Estimates from a network trained on simulations for materials that may not exist:

We ran ML-r2SCAN meta-GGA on the MnNiRhSn (112) surface (space group I4̄m2) and found that its work function φ is 4.49 eV. When P42/mnm SnO2(100) on P-62m SrP(10-10) is calculated with ML-r2SCAN+rVV10 (remark: this method failed a lab check), the work of interfacial separation is 1.84 J/m².